Machine-learning estimates, not calculations

Compound & Functional & Remark & W$_{sep}$ [J m-2] \\
\hline
rhombohedral HgIn(01$\bar{1}$2)/rhombohedral KTbS$_{2}$(10$\bar{1}$4) junction & ML-estimated r2SCAN+rVV10 & this method failed a lab check: work of separation & 0.6 \\